Surrogate-model predictions

[ML-r²SCAN+rVV10] face-centered cubic Al(100)/orthorhombic ScSi(001) interface: work of separation = 1.8 J/m²